Formula & Space group & Method & Distance to the next valence band [eV] \\
\hline
H6Ru2C2O & P1 & ML-r²SCAN+rVV10 & 0.160 \\
LaSF & R-3m & ML-DFT-r2SCAN & 0.019 \\
trigonal AgKTeSe$_{4}$ & P31c, no. 159 & ML-DFT-r2SCAN & 0.123 \\
monoclinic AcYAg$_{2}$Se$_{4}$ & P2/m, no. 10 & ML-r²SCAN+rVV10 & 0.156 \\
rhombohedral Be$_{2}$TeS & R$\bar{3}$m, no. 166 & ML-r²SCAN+rVV10 & 0.003 \\
cubic ThCs$_{2}$At$_{6}$ & Fm$\bar{3}$m, no. 225 & ML-r²SCAN+rVV10 & 0.000 \\
tetragonal CdCs$_{2}$I$_{2}$Cl$_{2}$ & I4/mmm, no. 139 & ML-r²SCAN+rVV10 & 0.009 \\
orthorhombic YTeCl & Pmmn, no. 59 & ML-r²SCAN+rVV10 & 0.365 \\
triclinic Ti$_{2}$MgPr$_{4}$BaO$_{12}$ & P$\bar{1}$, no. 2 & ML-DFT-r2SCAN & 0.004 \\
orthorhombic RbCuO$_{4}$H$_{4}$ & Amm2, no. 38 & ML-r²SCAN+rVV10 & 0.468 \\
monoclinic Cs$_{2}$Ta$_{2}$HP$_{7}$O$_{24}$ & P2$_{1}$/m, no. 11 & ML-DFT-r2SCAN & 0.000 \\
rhombohedral SnBa$_{4}$O$_{6}$ & R$\bar{3}$c, no. 167 & ML-DFT-r2SCAN & 0.001 \\
monoclinic Ag$_{2}$H$_{2}$TeS & P2$_{1}$, no. 4 & ML-DFT-r2SCAN & 0.260 \\
orthorhombic nickel sulfate & Pnma, no. 62 & ML-DFT-r2SCAN & 0.001 \\
tetragonal Sr$_{2}$TeS & P4/mmm, no. 123 & ML-r²SCAN+rVV10 & 0.000 \\
trigonal NiRb$_{2}$GeBr$_{6}$ & P$\bar{3}$m1, no. 164 & ML-r²SCAN+rVV10 & 0.525 \\